Machine-learning estimates, not calculations

Q: What does ML-predicted r2SCAN+rVV10 give for the interface between Ca (001) and Si-ended W5Si3 (110) (remark: this method has passed no lab check, and failed one on pairs that react)?
A: The work of separation is 2.2 J/m².

Task: estimate the ML-predicted r2SCAN+rVV10 result for the interface between Cd (0001) and MoC (10−11) (remark: this method has passed no lab check, and failed one on pairs that react).
Answer: work of separation 2 J/m²

Q: What does ML-predicted r2SCAN+rVV10 give for the C2/m TaAs2 (20-1)/I4/mcm Zr2Si (101) interface?
A: The work of separation is 2.93 J/m².

Task: estimate the ML-predicted r2SCAN+rVV10 result for the Cmcm NiB (110)/Pm-3n V3Sn (100) interface.
Answer: work of separation 4.26 J/m²

Task: estimate the ML-predicted r2SCAN+rVV10 result for the P63/m Nb3S4 (10-10)/Fm-3m Al (110) interface.
Answer: work of separation 1.59 J/m²

Task: estimate the ML-predicted r2SCAN+rVV10 result for the interface between V (110) and PbF2 (110) (remark: this method failed a lab check: a work of adhesion's change between two substrates).
Answer: work of separation 1.83 J/m²

Q: What does ML-predicted r2SCAN+rVV10 give for the Fm-3m Al (100)/Cmcm TaB (111) interface?
A: The work of separation is 3.56 J/m².

Q: What does ML-predicted r2SCAN+rVV10 give for the interface between Na (110) and YAlO3 (001) (remark: this method failed a lab check: a work of adhesion's change between two substrates)?
A: The work of separation is 0.66 J/m².

Q: What does ML-predicted r2SCAN+rVV10 give for the P6/mmm FeSn (0001)/Fm-3m Th (111) interface?
A: The work of separation is 2.96 J/m².

Q: What does ML-predicted r2SCAN+rVV10 give for the Fd-3m NdPt2 (111)/R-3m NaYS2 (10-14) interface (remark: this method failed a lab check: work of separation)?
A: The work of separation is 1.23 J/m².

Task: estimate the ML-predicted r2SCAN+rVV10 result for the Fd-3m ZrMo2 (111)/Pmmn TaNi3 (010) interface.
Answer: work of separation 5.35 J/m²

Task: estimate the ML-predicted r2SCAN+rVV10 result for the P63/mmc Hf3Al3C5 (0001)/Pnna BiNbO4 (010) interface (remark: this method failed a lab check: work of separation).
Answer: work of separation 1.89 J/m²

Q: What does ML-predicted r2SCAN+rVV10 give for the P21/m TaSe3 (10-2)/Fm-3m Pb (110) interface?
A: The work of separation is 0.7 J/m².

Q: What does ML-predicted r2SCAN+rVV10 give for the P-3m1 MgI2 (0001)/F-43m AlAs (110) interface?
A: The work of separation is 0.18 J/m².

Task: estimate the ML-predicted r2SCAN+rVV10 result for the P63mc MoN (10-10)/Fm-3m PaN (100) interface.
Answer: work of separation 3.52 J/m²

Task: estimate the ML-predicted r2SCAN+rVV10 result for the R-3c LaCuO3 (11-20)/I4/mcm Ir3Si (001) interface.
Answer: work of separation 3.29 J/m²

Task: estimate the ML-predicted r2SCAN+rVV10 result for Pnma TlAgTe(101) on Pmn21 Cu2ZnSiS4(110).
Answer: work of separation 0.39 J/m²

Task: estimate the ML-predicted r2SCAN+rVV10 result for P21212 Pd7Se4(100) on I4/mcm Fe2B(001).
Answer: work of separation 2.88 J/m²

Q: What does ML-predicted r2SCAN+rVV10 give for the Pm-3m PaIr3 (110)/R-3c AlF3 (10-14) interface (remark: this method failed a lab check: work of separation)?
A: The work of separation is 1.25 J/m².

Q: What does ML-predicted r2SCAN+rVV10 give for the P6/mmm TiB2 (10-12)/R3m ZrCl2 (0001) interface (remark: this method failed a lab check: work of separation)?
A: The work of separation is 0.52 J/m².

Q: What does ML-predicted r2SCAN+rVV10 give for the Amm2 BaTiO3 (100)/Fm-3m RbCl (100) interface?
A: The work of separation is 0.49 J/m².

Q: What does ML-predicted r2SCAN+rVV10 give for the Fm-3m Rb2O (100)/Pnma Sr2Sn (100) interface?
A: The work of separation is 1.02 J/m².

Task: estimate the ML-predicted r2SCAN+rVV10 result for the R-3c Ga2O3 (01-12)/Pnma Ca2Sn (001) interface.
Answer: work of separation 1.59 J/m²

Task: estimate the ML-predicted r2SCAN+rVV10 result for the Im-3m W (110)/R-3m Bi2Te2Se (0001) interface (remark: this method failed a lab check: work of separation).
Answer: work of separation 1.63 J/m²

Q: What does ML-predicted r2SCAN+rVV10 give for the P63/mmc Ti (0001)/P4/nmm PbBrF (001) interface (remark: this method failed a lab check: work of separation)?
A: The work of separation is 1.36 J/m².

Q: What does ML-predicted r2SCAN+rVV10 give for the F-43m AlSb (110)/P63/mmc BaNiO3 (10-10) interface?
A: The work of separation is 0.42 J/m².

Q: What does ML-predicted r2SCAN+rVV10 give for the P6322 Ni3N (0001)/Pnma SnS (100) interface (remark: this method failed a lab check: work of separation)?
A: The work of separation is 1.71 J/m².

Q: What does ML-predicted r2SCAN+rVV10 give for the interface between Rh (001) and TaSi2 (11−21) (remark: this method has passed no lab check, and failed one on pairs that react)?
A: The work of separation is 5.16 J/m².

Q: What does ML-predicted r2SCAN+rVV10 give for the P6/mmm YGa2 (10-11)/Fm-3m DyH2 (111) interface?
A: The work of separation is 1.52 J/m².

Q: What does ML-predicted r2SCAN+rVV10 give for Fm-3m Rb2Te(110) on F-43m InAs(100)?
A: The work of separation is 0.47 J/m².

Task: estimate the ML-predicted r2SCAN+rVV10 result for the interface between W (110) and MgF2 (110) (remark: this method failed a lab check: a work of adhesion's change between two substrates).
Answer: work of separation 0.78 J/m²

Task: estimate the ML-predicted r2SCAN+rVV10 result for Fm-3m Ag(110) on Pm-3m YZn(100).
Answer: work of separation 2.43 J/m²